orthorhombic ZnSiN₂ (120)/cubic ScAuSn (110) junction | ML-r²SCAN+rVV10 with HSE06 band edges | valence-band offset (film minus the substrate): -2.67 eV
hexagonal perovskite Ba₅Nb₄O₁₅ (0001)/cubic SiC₂N₄ (100) junction | ML-r²SCAN+rVV10 with HSE06 band edges | valence-band offset (film minus the substrate): 0.99 eV
R-3c LaAlO3(10-14) on P-4m2 Si3Ge(110) [diamond structure (100)], fit 3 | ML-r²SCAN+rVV10 with HSE06 band edges | valence-band offset (film minus the substrate): -4.27 eV
R-3m NaRhO2(0001) on I-4 Cu2ZnSnS4(100) | ML-r²SCAN+rVV10 with HSE06 band edges | valence-band offset (film minus the substrate): -0.25 eV
Fm-3m LiH(100) on Fd-3m Ge(110) | ML-r²SCAN+rVV10 with HSE06 band edges | valence-band offset (film minus the substrate): -1.63 eV
hexagonal Al₅C₃N (0001)/orthorhombic CaZrO₃ (010) junction | ML-r²SCAN+rVV10 with HSE06 band edges | valence-band offset (film minus the substrate): 2.50 eV
trigonal SrMg₂Sb₂ (0001)/trigonal CaMg₂Sb₂ (101̄1) junction | ML-r²SCAN+rVV10 with HSE06 band edges | valence-band offset (film minus the substrate): -0.08 eV
monoclinic V₂Se₉ (110)/rhombohedral NaInSe₂ (101̄4) junction | ML-r²SCAN+rVV10 with HSE06 band edges | valence-band offset (film minus the substrate): 0.31 eV
cubic KMgF₃ (100)/6H SiC (0001)A junction, lattice match 2 | ML-r²SCAN+rVV10 with HSE06 band edges | valence-band offset (film minus the substrate): -5.36 eV
cubic NaCl (100)/rhombohedral NaErS₂ (101̄4) junction | ML-r²SCAN+rVV10 with HSE06 band edges (remark: 4f levels left out) | valence-band offset (film minus the substrate): -2.44 eV
orthorhombic AgCu₂PS₄ (110)/chalcopyrite CaGeN₂ (001) junction | ML-r²SCAN+rVV10 with HSE06 band edges | valence-band offset (film minus the substrate): 0.50 eV
cubic BaS (100)/tetragonal InGaAs₂ (100) [zincblende (110)] junction, lattice match 2 | ML-r²SCAN+rVV10 with HSE06 band edges | valence-band offset (film minus the substrate): -1.49 eV
cubic Si (100)/cubic ZnGa₂O₄ (110) junction | ML-r²SCAN+rVV10 with HSE06 band edges | valence-band offset (film minus the substrate): 3.42 eV
hexagonal PbI₂ (0001) [4H polytype]/rhombohedral NaRhO₂ (101̄4) junction | ML-r²SCAN+rVV10 with HSE06 band edges | valence-band offset (film minus the substrate): -1.44 eV
rhombohedral Sb₂Te₃ (0001)/cubic CdTe (110) junction | ML-r²SCAN+rVV10 with HSE06 band edges | valence-band offset (film minus the substrate): 0.58 eV
P-4m2 HgCdTe2(100) [zincblende (110)] on Pmc21 InGaN2(100) [wurtzite (11-20)] | ML-r²SCAN+rVV10 with HSE06 band edges | valence-band offset (film minus the substrate): 0.89 eV